{"formula": "Zn₂Pd₄BaW", "sg": "C2/c", "xc": "ML-r2SCAN", "average elastic wave velocity v_m [km/s]": 1.95}
{"formula": "τ-Co₂₀Al₃B₆", "xc": "ML-r2SCAN", "average elastic wave velocity v_m [km/s]": 4.13}
{"formula": "Y3ScIn2", "sg": "I-43m", "xc": "ML-r2SCAN", "average elastic wave velocity v_m [km/s]": 2.65}
{"formula": "Mn₆Co₉Ni₅", "sg": "Cc", "xc": "ML-r2SCAN", "average elastic wave velocity v_m [km/s]": 3.63}
{"formula": "Ba₄Ni₃Mn₂O₄S₄", "sg": "Ibam", "xc": "ML-r2SCAN", "average elastic wave velocity v_m [km/s]": 3.07}
{"formula": "BaZrF6", "sg": "Cmme", "xc": "ML-r2SCAN", "average elastic wave velocity v_m [km/s]": 2.68}
{"formula": "CaAg₂V₄O₁₂", "sg": "P4/nbm", "xc": "ML-r2SCAN", "average elastic wave velocity v_m [km/s]": 2.81}
{"formula": "Au₅Pt₂", "sg": "P3m1", "xc": "ML-r2SCAN", "average elastic wave velocity v_m [km/s]": 1.44}
{"formula": "HfMgZrV2", "sg": "C2/m", "xc": "ML-r2SCAN", "average elastic wave velocity v_m [km/s]": 2.63}
{"formula": "Rb₂SmP₂S₇", "sg": "C2", "xc": "ML-r2SCAN+rVV10", "average elastic wave velocity v_m [km/s]": 1.97}
{"formula": "MgNbNi₆B₆W₄", "sg": "P6/mmm", "xc": "ML-r2SCAN", "average elastic wave velocity v_m [km/s]": 4.02}
{"formula": "BaPtIn₆", "sg": "Pmma", "xc": "ML-r2SCAN", "average elastic wave velocity v_m [km/s]": 1.95}
{"formula": "Sn₅P₄S", "sg": "I4/mmm", "xc": "ML-r2SCAN", "average elastic wave velocity v_m [km/s]": 3.05}
{"formula": "LiAgPt₄Ga₂", "sg": "P4/mmm", "xc": "ML-r2SCAN", "average elastic wave velocity v_m [km/s]": 2.17}
{"formula": "VCrTi", "sg": "Pnma", "xc": "ML-r2SCAN", "average elastic wave velocity v_m [km/s]": 3.37}
{"formula": "SmCu₂Ge₂", "sg": "P4/nmm", "xc": "ML-r2SCAN", "average elastic wave velocity v_m [km/s]": 2.75}
{"formula": "Sr2Mg", "sg": "Pbcn", "xc": "ML-r2SCAN", "average elastic wave velocity v_m [km/s]": 2.06}
{"formula": "SrLaMn2Co2Ge4", "sg": "Cmc21", "xc": "ML-r2SCAN", "average elastic wave velocity v_m [km/s]": 3.05}
{"formula": "Al₇Ag₅B₃MoRh₄", "sg": "R3m", "xc": "ML-r2SCAN", "average elastic wave velocity v_m [km/s]": 3.33}
{"formula": "YSc₂Ag₃At₆", "sg": "C2/m", "xc": "ML-r2SCAN+rVV10", "average elastic wave velocity v_m [km/s]": 1.24}
{"formula": "CoTe₄O₁₂", "sg": "P1", "xc": "ML-r2SCAN+U", "average elastic wave velocity v_m [km/s]": 3.63}
{"formula": "VInAgAsO₇", "sg": "Pmn2₁", "xc": "ML-r2SCAN+U", "average elastic wave velocity v_m [km/s]": 2.99}
{"formula": "Ta₈As₆Se₅", "sg": "P4/mmm", "xc": "ML-r2SCAN+rVV10", "average elastic wave velocity v_m [km/s]": 2.40}
{"formula": "YHf₂In", "sg": "R-3m", "xc": "ML-r2SCAN", "average elastic wave velocity v_m [km/s]": 2.34}
{"formula": "Sc₃RuAu₃Al₂", "sg": "P-62m", "xc": "ML-r2SCAN", "average elastic wave velocity v_m [km/s]": 2.59}
{"formula": "Fr₂Cs₂Cr₃In₃As₆", "sg": "C2", "xc": "ML-r2SCAN", "average elastic wave velocity v_m [km/s]": 1.70}
{"formula": "Ca₂Mn₄AlCu₃Ge₄", "sg": "Amm2", "xc": "ML-r2SCAN", "average elastic wave velocity v_m [km/s]": 3.31}
{"formula": "La₂Tm₃Si₄", "sg": "P2₁/c", "xc": "ML-r2SCAN", "average elastic wave velocity v_m [km/s]": 2.88}
{"formula": "LaPtZn₂Mg", "sg": "Imm2", "xc": "ML-r2SCAN", "average elastic wave velocity v_m [km/s]": 2.02}
{"formula": "ordered Mg₀.₅Cd₀.₅Se", "sg": "Pc", "xc": "ML-r2SCAN+rVV10", "average elastic wave velocity v_m [km/s]": 2.06}
{"formula": "VW₂Cr₃", "sg": "P4/mmm", "xc": "ML-r2SCAN", "average elastic wave velocity v_m [km/s]": 3.52}
{"formula": "Sc₈CN₇", "sg": "Fm-3m", "xc": "ML-r2SCAN", "average elastic wave velocity v_m [km/s]": 6.61}